Machine-learning estimates for possibly hypothetical materials (not simulated directly):

- NiSi contact to 6H-SiC (000-1): ML-r2SCAN interface energy per unit area 1.96 J m⁻²